| formula | space group | functional | remark | predicted E_g (direct) [eV] |
|---|---|---|---|---|
| Sr2InGaO5 | Cmc21 | ML-HSE06 hybrid DFT | - | 4.02 |
| monoclinic Be2I5F | No. 6 | ML-HSE06 hybrid DFT | - | 2.33 |
| rhombohedral InNa6F12 | No. 148 | ML-r2SCAN+rVV10 | - | 1.37 |
| monoclinic Be2Zn3O5 | No. 4 | ML-HSE06 hybrid DFT | - | 4.07 |
| monoclinic Na2AgRbI4 | No. 10 | ML-HSE06 hybrid DFT | - | 3.85 |
| monoclinic W2SmTlO8 | No. 15 | ML-r2SCAN meta-GGA | 4f levels left out | 3.61 |
| SnV2O7 | P-3 | ML-HSE06 hybrid DFT | - | 4.41 |
| AgTi(ZnO4)2 | C2/m | ML-r2SCAN+U | - | 0.52 |
| orthorhombic ordered Cs0.5Li0.5AgBr2 | No. 23 | ML-HSE06 hybrid DFT | - | 3.42 |
| trigonal Bi2PbBaO6 | No. 156 | ML-HSE06 hybrid DFT | - | 2.57 |
| monoclinic GdAgSiSe4 | No. 4 | ML-HSE06 hybrid DFT | - | 2.53 |
| rhombohedral BTe | No. 166 | ML-HSE06 hybrid DFT | - | 2.90 |
| monoclinic YbO2H2Cl | No. 11 | ML-r2SCAN+rVV10 | - | 0.80 |
| monoclinic TlCdO5P | No. 15 | ML-HSE06 hybrid DFT | - | 2.99 |
| TlLiNb2H2F12 | P1 | ML-r2SCAN0 | - | 7.69 |
| HfSi2O6 | Pbca | ML-r2SCAN meta-GGA | - | 6.05 |